1. tetragonal AgGaSe4Zn2 (#121), interchange of one Ag atom and one Zn atom, charge: 0: ML-DFT-r2SCAN antisite pair formation energy (nearby sites) 0.31 eV
2. tetragonal Al3IrRh3Sb4Ti (#107): ML-DFT-r2SCAN shear modulus 63 GPa
3. rhombohedral LaO6RbTi2 (#148): ML-PBE0 (remark: without LO-TO splitting) ω_max(Γ) 773 1/cm
4. cubic MoO6Rb2Ru (201) (#198): ML-DFT-r2SCAN surface energy per unit area 0.41 J/m2
5. tetragonal Mg3TiZn4Zr5 (#123): ML-DFT-r2SCAN plasma energy 2.24 eV
6. NaYSiO4 (I-4): ML-DFT-r2SCAN ΔHf -3.15 eV per atom
7. non-crystalline BiSiWON (12.5 at.% Bi, 12.5 at.% Si, 11.8 at.% W, 31.6 at.% O and 31.6 at.% N): ML-r2SCAN with HSE06's shift (remark: a learned potential made the glass; this method failed a lab check) estimated E_Tauc 2.99 eV
8. La0.5Bi0.5Al0.75Sc0.25O3/CaZrO3 heterojunction, coherently strained to (001)-oriented KTaO3: an ML model of a dielectric-dependent hybrid + spin-orbit coupling (remark: this method failed a lab check) valence band offset Ev(La0.5Bi0.5Al0.75Sc0.25O3) − Ev(CaZrO3) 0.72 eV